Machine-learning estimates, not calculations

crystal; functional; remark; result
WB₂(101̄2)/ScAl₃(111) junction; surrogate r²SCAN+rVV10; -; work of separation (WoS) 3.2 J m-2
Fm-3m ScB12(111) on P4/mmm CoPt(001); surrogate r²SCAN+rVV10; -; work of separation (WoS) 6 J m-2
ZrSi(001)/MgMoN₂(101̄0) junction; surrogate r²SCAN+rVV10; this method failed a lab check: work of separation; work of separation (WoS) 1.6 J m-2
Pt₂Si(101)/V₃Sn(111) junction; surrogate r²SCAN+rVV10; -; work of separation (WoS) 4.1 J m-2
ZnWO₄(110)/Sm₂O₂S(0001) junction; surrogate r²SCAN+rVV10; -; work of separation (WoS) 1.4 J m-2
Ag(111)–BaWO₄(101) interface; surrogate r²SCAN+rVV10; this method failed a lab check: a work of adhesion's change between two substrates; interfacial cleavage energy 0.5 J m-2
SnF₄(001)/PtAs₂(100) junction; surrogate r²SCAN+rVV10; -; work of separation (WoS) 0.4 J m-2
fcc Co(110)/HoNiSb(110) junction; surrogate r²SCAN+rVV10; this method failed a lab check: work of separation; work of separation (WoS) 3 J m-2
DyH₂(110)/c-BN(110) junction; surrogate r²SCAN+rVV10; this method failed a lab check: work of separation; work of separation (WoS) 1.7 J m-2
CdAs₂O₆(101̄2)/MgWO₄(010) junction; surrogate r²SCAN+rVV10; -; work of separation (WoS) 1 J m-2
MnPd(110)/MoSe₂(0001) junction; surrogate r²SCAN+rVV10; this method failed a lab check: work of separation; work of separation (WoS) 1 J m-2
NbPd₃(112)/Ca(110) junction; surrogate r²SCAN+rVV10; -; work of separation (WoS) 2.3 J m-2